Surrogate-model predictions

tetragonal diiron boride (101) on an orthorhombic copper germanide (001) substrate by estimated r²SCAN+rVV10 => W_sep 2.96 J m-2
cubic MgPd(100) on a NaCl-type protactinium nitride (100) substrate by estimated r²SCAN+rVV10 => W_sep 2.89 J m-2
hexagonal niobium nitride (10-10) on a half-Heusler YNiSb(110) substrate by estimated r²SCAN+rVV10 (remark: this method failed a lab check: work of separation) => W_sep 1.81 J m-2
tetragonal pentatantalum trisilicide (110) on a CuAu-type NbIr(101) substrate by estimated r²SCAN+rVV10 => W_sep 4.62 J m-2
P4/mbm Mo3B2(201) on P21/m TaSe3(001) by estimated r²SCAN+rVV10 => W_sep 1.69 J m-2
Pm-3n V3Sn(111) on Im-3m Mo(111) by estimated r²SCAN+rVV10 => W_sep 5.03 J m-2
P6/mmm NdGa2(10-12) on Im-3m Ta(110) by estimated r²SCAN+rVV10 => W_sep 3.15 J m-2
trigonal Co2AlSi2(0001) on a thortveitite-type indium disilicate (010) substrate by estimated r²SCAN+rVV10 (remark: this method failed a lab check: work of separation) => W_sep 1.92 J m-2
Sr-ended strontium zirconate (010) (orthorhombic perovskite type)–beryllium(0001) interface by estimated r²SCAN+rVV10 (remark: this method failed a lab check: a work of adhesion's change between two substrates) => W_sep 1.02 J m-2
body-centered cubic vanadium(110) on a rhombohedral KTbS2(10-14) substrate by estimated r²SCAN+rVV10 (remark: this method failed a lab check: work of separation) => W_sep 2.07 J m-2
Fd-3m Fe3O4(100) on F-43m ZnSe(100) by estimated r²SCAN+rVV10 (remark: this method failed a lab check: work of separation) => W_sep 1.1 J m-2
Fm-3m AgCl(100) on I4/m XeIF7(001) by estimated r²SCAN+rVV10 => W_sep 0.15 J m-2
tetragonal niobium phosphide (103) on an anti-K2NiF4-type Ca4P2O(001) substrate by estimated r²SCAN+rVV10 (remark: this method failed a lab check: work of separation) => W_sep 0.92 J m-2
I4/mcm W2B(101) on Im-3m K(100) by estimated r²SCAN+rVV10 => W_sep 1.11 J m-2
cubic tantalum carbide (100) on a tetragonal KInTe2(211) substrate by estimated r²SCAN+rVV10 (remark: this method failed a lab check: work of separation) => W_sep 0.71 J m-2
cubic silicon(110) on a monoclinic magnesium metavanadate (001) substrate by estimated r²SCAN+rVV10 => W_sep 1 J m-2